# Predictions of a model fitted to DFT for possibly hypothetical materials

Task: estimate the ML-r²SCAN+rVV10 result for In3BaSiSb3O12 in P21, #4.
Answer: effective hole mass 5 m_0

Task: estimate the ML-r²SCAN+rVV10 result for SnSb2O7 in C2221, #20.
Answer: effective hole mass 4 m_0